# Surrogate-model predictions for known or invented materials (not first-principles results)

With ML-r²SCAN, we obtain for amorphous SiO2/HfO2 with a mixed-oxide dipole layer (75% Dy, 25% In) (remark: a learned potential made the glass; this method failed a lab check; the HfO2 is largely crystalline) a V_th shift of -0.316 V.
Calculations on amorphous SiO2/HfO2 with a mixed-oxide dipole layer (75% Al, 25% Tm) with ML-r²SCAN (remark: a learned potential made the glass; this method failed a lab check; the HfO2 is largely crystalline) yield a V_th shift of 0.025 V.
Calculations on amorphous SiO2/HfO2 with a mixed-oxide dipole layer (75% Yb, 25% Y) with ML-r²SCAN (remark: a learned potential made the glass; this method failed a lab check; the HfO2 is largely crystalline) yield a V_th shift of -0.297 V.
Calculations on amorphous SiO2/HfO2 with a mixed-oxide dipole layer (50% Ge, 50% Zr) with ML-r²SCAN (remark: a learned potential made the glass; this method failed a lab check; the HfO2 is largely crystalline) yield a V_th shift of -0.083 V.
Calculations on amorphous SiO2/HfO2 with a mixed-oxide dipole layer (50% Gd, 50% Sm) with ML-r²SCAN (remark: a learned potential made the glass; this method failed a lab check; the HfO2 is largely crystalline) yield a V_th shift of -0.475 V.
With ML-r²SCAN, we obtain for amorphous SiO2/HfO2 with an oxide layer of 50% Dy and 50% Zr, at 3.6×10¹⁴ cations/cm² (remark: a learned potential made the glass; this method failed a lab check; the HfO2 is largely crystalline) a V_th shift of -0.233 V.
With ML-r²SCAN, we obtain for the a-SiO2/rubidium oxide/a-HfO2 heterostructure (remark: a learned potential made the glass; this method failed a lab check; the HfO2 is largely crystalline) a V_th shift of -2.192 V.
Calculations on amorphous SiO2/HfO2 with a mixed-oxide dipole layer (50% Ag, 50% Lu, 10.9×10¹⁴ cations/cm²) with ML-r²SCAN (remark: a learned potential made the glass; this method failed a lab check; the HfO2 is largely crystalline) yield a V_th shift of -0.804 V.
With ML-r²SCAN, we obtain for amorphous SiO2/HfO2 with an oxide layer of 75% Gd and 25% Lu (remark: a learned potential made the glass; this method failed a lab check; the HfO2 is largely crystalline) a V_th shift of -0.395 V.
With ML-r²SCAN, we obtain for amorphous SiO2/HfO2 with a mixed-oxide dipole layer (75% B, 25% Th) (remark: a learned potential made the glass; this method failed a lab check; the HfO2 is largely crystalline) a V_th shift of -0.261 V.
With ML-r²SCAN, we obtain for amorphous SiO2/HfO2 with a mixed-oxide dipole layer (50% Mg, 50% V) (remark: a learned potential made the glass; this method failed a lab check; the HfO2 is largely crystalline) a V_th shift of -0.202 V.
With ML-r²SCAN, we obtain for amorphous SiO2/HfO2 with a mixed-oxide dipole layer (75% Gd, 25% Pm) (remark: a learned potential made the glass; this method failed a lab check; the HfO2 is largely crystalline) a V_th shift of -0.477 V.
Calculations on amorphous SiO2/HfO2 with an oxide layer of 50% Ge and 50% V, at 3.6×10¹⁴ cations/cm² with ML-r²SCAN (remark: a learned potential made the glass; this method failed a lab check; the HfO2 is largely crystalline) yield a V_th shift of -0.179 V.
Calculations on amorphous SiO2/HfO2 with a mixed-oxide dipole layer (75% Ce, 25% Ac) with ML-r²SCAN (remark: a learned potential made the glass; this method failed a lab check; the HfO2 is largely crystalline) yield a V_th shift of -0.512 V.
Calculations on amorphous SiO2/HfO2 with a mixed-oxide dipole layer (75% Ga, 25% Tl) with ML-r²SCAN (remark: a learned potential made the glass; this method failed a lab check; the HfO2 is largely crystalline) yield a V_th shift of -0.350 V.
With ML-r²SCAN, we obtain for amorphous SiO2/HfO2 with an oxide layer of 75% B and 25% Ge (remark: a learned potential made the glass; this method failed a lab check; the HfO2 is largely crystalline) a V_th shift of -0.151 V.